Surrogate-model predictions

Calculations on a S atom occupying an O site beside Re substituting for Hf in monoclinic HfO2 in P21/c with ML-predicted HSE06 (remark: shallow levels aren't counted) yield an energy of the -1/-2 transition above the valence band top of 4.89 eV.
With ML-HSE06, we obtain for boron substituting for silicon next to a Cr_i interstitial in β-Si3N4 (remark: shallow levels aren't counted) a -1/-2 thermodynamic level (from VBM) of 5.73 eV.
With ML-estimated HSE06, we obtain for interstitial manganese beside titanium at a carbon site in 4H-SiC (remark: shallow levels aren't counted) a 0/-1 ionization level above the VBM of 2.84 eV.
Calculations on a complex of a Zn_Si substitution and a H_i interstitial in orthorhombic Si2N2O with ML-estimated HSE06 (remark: shallow levels aren't counted) yield a transition level above valence band (0/-1) of 1.18 eV.
Calculations on F substituting for O paired with Ti at a Be site in wurtzite BeO with ML-predicted HSE06 (remark: shallow levels aren't counted) yield a transition level above valence band (+2/+1) of 4.19 eV.
With estimated HSE06, we obtain for a nearest-neighbor pair of arsenic replacing a gallium atom and an Al_Ga substitution in zinc-blende GaAs in F-43m (remark: shallow levels aren't counted) a thermodynamic +1/0 level above the valence band of 0.8 eV.
Calculations on barium in place of one zirconium atom paired with titanium substituting for hafnium in HfZrO4 in Pc (an ordered alloy) with ML-predicted HSE06 (remark: shallow levels aren't counted) yield an energy of the +1/0 transition above the valence band top of 0.71 eV.
Calculations on Be on W's site next to C on Se's site in bulk 2H-WSe2 with surrogate HSE06 (remark: shallow levels aren't counted) yield a transition level above valence band (-2/-3) of 1.29 eV.